{"compound": "Nb2V4O9", "space_group": "P-1, #2", "method": "ML-r2SCAN+U", "remark": "without LO-TO splitting", "highest-frequency Γ mode without LO–TO splitting [1/cm]": 677}
{"compound": "MnTiPdO6", "space_group": "P42nm", "method": "ML-r2SCAN+U", "remark": "without LO-TO splitting", "highest-frequency Γ mode without LO–TO splitting [1/cm]": 777}
{"compound": "FeSb3AuSe8", "space_group": "C2/m, #12", "method": "ML-r2SCAN+D4", "remark": "without LO-TO splitting", "highest-frequency Γ mode without LO–TO splitting [1/cm]": 235}
{"compound": "Ge2B4MoO13", "space_group": "P-421c, #114", "method": "ML-PBE0", "remark": "without LO-TO splitting", "highest-frequency Γ mode without LO–TO splitting [1/cm]": 1289}
{"compound": "Ca2WTeO8", "space_group": "P2/c, #13", "method": "ML-r²SCAN", "remark": "without LO-TO splitting", "highest-frequency Γ mode without LO–TO splitting [1/cm]": 879}
{"compound": "Ba2CaSe3", "space_group": "P-3m1", "method": "ML-r2SCAN+rVV10", "remark": "without LO-TO splitting", "highest-frequency Γ mode without LO–TO splitting [1/cm]": 212}
{"compound": "Ba3CsIr2O9", "space_group": "P1, #1", "method": "ML-r²SCAN", "remark": "without LO-TO splitting", "highest-frequency Γ mode without LO–TO splitting [1/cm]": 755}
{"compound": "YSnSe", "space_group": "I4/mmm, #139", "method": "ML-r2SCAN+rVV10", "remark": "without LO-TO splitting", "highest-frequency Γ mode without LO–TO splitting [1/cm]": 194}
{"compound": "YFe2Rh2", "space_group": "I4/mmm, #139", "method": "ML-r²SCAN", "remark": "without LO-TO splitting", "highest-frequency Γ mode without LO–TO splitting [1/cm]": 281}
{"compound": "RbRuSb", "space_group": "F-43m, #216", "method": "ML-r²SCAN", "remark": "without LO-TO splitting", "highest-frequency Γ mode without LO–TO splitting [1/cm]": 210}
{"compound": "CuGe2AsSeS", "space_group": "P-1, #2", "method": "ML-r²SCAN", "remark": "without LO-TO splitting", "highest-frequency Γ mode without LO–TO splitting [1/cm]": 336}
{"compound": "YTi2Ge2Mo2", "space_group": "I4/m, #87", "method": "ML-r²SCAN", "remark": "without LO-TO splitting", "highest-frequency Γ mode without LO–TO splitting [1/cm]": 315}
{"compound": "Li9Al2GaP6", "space_group": "Ibam", "method": "ML-r2SCAN+rVV10", "remark": "without LO-TO splitting", "highest-frequency Γ mode without LO–TO splitting [1/cm]": 495}
{"compound": "Tl3Cd3As5Se9O8", "space_group": "C2, #5", "method": "ML-r2SCAN+rVV10", "remark": "without LO-TO splitting", "highest-frequency Γ mode without LO–TO splitting [1/cm]": 756}
{"compound": "Ta3MnFe8", "space_group": "P3m1", "method": "ML-r²SCAN", "remark": "without LO-TO splitting", "highest-frequency Γ mode without LO–TO splitting [1/cm]": 404}
{"compound": "Sr(BrO3)2", "space_group": "Fdd2, #43", "method": "ML-r2SCANh", "remark": "without LO-TO splitting", "highest-frequency Γ mode without LO–TO splitting [1/cm]": 868}
{"compound": "GeSe(TeSe4)", "space_group": "Pnma, #62", "method": "ML-HSE06", "remark": "without LO-TO splitting", "highest-frequency Γ mode without LO–TO splitting [1/cm]": 313}
{"compound": "Ga2Sn3Te2Se8", "space_group": "Cm, #8", "method": "ML-r2SCAN+rVV10", "remark": "without LO-TO splitting", "highest-frequency Γ mode without LO–TO splitting [1/cm]": 261}
{"compound": "LuScO3", "space_group": "R3c, #161", "method": "ML-r²SCAN", "remark": "without LO-TO splitting", "highest-frequency Γ mode without LO–TO splitting [1/cm]": 656}
{"compound": "BeGaAlSe4", "space_group": "I-4, #82", "method": "ML-r2SCAN+rVV10", "remark": "without LO-TO splitting", "highest-frequency Γ mode without LO–TO splitting [1/cm]": 485}
{"compound": "KSn2I4Br", "space_group": "Pnma, #62", "method": "ML-r2SCAN+rVV10", "remark": "without LO-TO splitting", "highest-frequency Γ mode without LO–TO splitting [1/cm]": 159}
{"compound": "RbOH", "space_group": "Pnma", "method": "ML-r²SCAN", "remark": "without LO-TO splitting", "highest-frequency Γ mode without LO–TO splitting [1/cm]": 3747}
{"compound": "SrLaCuTe3", "space_group": "Cmcm, #63", "method": "ML-r2SCAN+rVV10", "remark": "without LO-TO splitting", "highest-frequency Γ mode without LO–TO splitting [1/cm]": 157}
{"compound": "Mg2CrH8", "space_group": "Pmc21, #26", "method": "ML-r²SCAN", "remark": "without LO-TO splitting", "highest-frequency Γ mode without LO–TO splitting [1/cm]": 2068}